Approximate values from a learned model for possibly hypothetical materials (not first-principles results):

When ZrC on Ga2AsSb(110) is calculated with ML-r²SCAN, the interface energy is 0.49 J/m².
We ran ML-r²SCAN on the ZrOs2/InP(001) metal-semiconductor junction and found that its interface energy is 0.15 J/m².